BaY$_2$O$_4$(001) (Pnma, no. 62), from the bulk band edges | ML-r2SCAN meta-GGA | VBM depth below vacuum 5.1 eV
Bi$_2$OS$_2$(100) (P4/nmm, no. 129), from the bulk band edges | ML-r²SCAN+rVV10 | VBM depth below vacuum 5.1 eV
Lu2O2Te (Pmmn), (211) surface, from the bulk band edges | ML-HSE06 hybrid DFT | VBM depth below vacuum 4.7 eV
AgTaS$_3$(100) (Pnma, no. 62), from the bulk band edges | ML-r2SCAN meta-GGA | VBM depth below vacuum 5.8 eV
Li2NH (R-3m), (10-14) surface, from the bulk band edges | ML-HSE06 hybrid DFT | VBM depth below vacuum 4.1 eV
Pd(SeO4)2 (C2/m), (110) surface, from the bulk band edges | ML-HSE06 hybrid DFT | VBM depth below vacuum 9.9 eV
Cu$_2$P$_2$O$_7$(001) (P$\bar{1}$, no. 2), from the bulk band edges | ML-r2SCAN meta-GGA | VBM depth below vacuum 7.3 eV
CaGeSe2 (Pmc21), (011) surface, from the bulk band edges | ML-HSE06 hybrid DFT | VBM depth below vacuum 4.9 eV
LuAl$_2$VNi$_2$O$_8$(11$\bar{1}$) (P2$_1$/c, no. 14), from the bulk band edges | ML-HSE06 hybrid DFT | VBM depth below vacuum 5.7 eV
pyrite-type MgF$_2$(100), from the bulk band edges | ML-r2SCAN meta-GGA | VBM depth below vacuum 10.0 eV
orthorhombic Ru$_2$Si$_3$(001), from the bulk band edges | ML-HSE06 hybrid DFT | VBM depth below vacuum 4.6 eV
GeMo$_2$O$_8$(010) (P2/c, no. 13), from the bulk band edges | ML-HSE06 hybrid DFT | VBM depth below vacuum 9.8 eV